Estimates, from a fitted model

Columns: ML-estimated energy gap [electron volts]; ML-estimated linear thermal expansion coefficient [10⁻⁶/K]; ML-estimated highest Γ-point phonon frequency [cm⁻¹]; ML-estimated electronic permittivity
Er2.6La0.4AlS6, 2.76, 11.1, 436, 6.1
ZnSb<sub>2</sub>S, 0.83, 12.8, 276, 13.3
Sc<sub>4</sub>Ge<sub>3</sub>S<sub>12</sub> (No. 14), 2.27, 9.9, 444, 6.0
FeBi2S4Br, 0.80, 15.3, 325, 9.8
Ca<sub>2</sub>NI<sub>0.95</sub>Cl<sub>0.05</sub>, 2.86, 17.2, 435, 4.80
lithium europium magnesium hydride (Li<sub>2</sub>EuMgH<sub>6</sub>), 1.93, 19.3, 1295, 4.64
Tm2ZnPb2O8, 2.56, 9.5, 653, 4.62
barium lanthanum tin oxide (Ba<sub>1.1</sub>La<sub>0.001</sub>Sn<sub>0.899</sub>O<sub>3</sub>), 3.25, 9.6, 679, 4.16
rubidium potassium bismuth sulfide (Rb<sub>0.5</sub>K<sub>0.5</sub>BiS<sub>2</sub>), 1.35, 20.8, 254, 7.7
strontium zinc arsenide (Sr<sub>3</sub>Zn<sub>9</sub>As<sub>8</sub>), 0.85, 15.2, 213, 11.8
holmium telluride (Ho<sub>2</sub>Te<sub>3</sub>), 0.95, 12.2, 157, 9.9
zinc cobalt sulfide (Zn<sub>0.9</sub>Co<sub>0.1</sub>S), 3.06, 8.2, 349, 5.5
Si<sub>0.96</sub>Ge<sub>0.04</sub>O, 2.99, 8.0, 933, 4.04
tin thallium selenide (SnTlSe<sub>2</sub>), 0.88, 16.3, 183, 12.2
Ag2Sr0.4Zn0.6GeTe4, 0.70, 14.9, 227, 10.8
CoV<sub>2</sub>H<sub>4</sub>S<sub>8</sub>, 1.27, 19.1, 1625, 6.3
zinc gallium silver selenide (ZnGa<sub>3</sub>AgSe<sub>6</sub>), 1.99, 8.7, 267, 6.7
B<sub>0.2</sub>N<sub>0.8</sub>O<sub>3</sub> (No. 193), 4.66, 36.0, 1950, 2.39
Fe<sub>6</sub>MnGe<sub>3</sub>Te<sub>13</sub>, 0.35, 15.4, 263, 16.3
Na2CuSb, 1.06, 33.4, 231, 9.9
Pbcn Ge2H6O, 5.56, 25.5, 2755, 3.15
CsHg<sub>0.75</sub>Mg<sub>0.25</sub>AsSe<sub>3</sub>, 1.76, 23.4, 318, 6.0
BaAlCrO4, 3.11, 8.1, 850, 3.38
Sn0.24Pb0.76Se, 0.06, 20.1, 47.6, 25.9
CuH6Br2N2, 2.70, 26.7, 2924, 3.21
Pr<sub>3</sub>Ag<sub>2</sub>C<sub>2</sub>Co<sub>3</sub>O<sub>13</sub>, 2.73, 12.9, 1322, 4.09
ZnS<sub>0.59</sub>Te<sub>0.41</sub> (No. 216), 2.63, 7.9, 308, 6.1
calcium strontium copper oxide (Ca<sub>0.61</sub>Sr<sub>0.39</sub>CuO<sub>2</sub>), 1.31, 13.8, 597, 6.1
FeAs2O6, 2.29, 7.7, 762, 3.82
LuAsO<sub>3.84</sub>S<sub>0.16</sub> (No. 141), 5.41, 6.4, 954, 3.31
YbSeClO<sub>3</sub>, 3.50, 14.2, 756, 3.54
CdAgSBr, 2.34, 18.2, 283, 4.88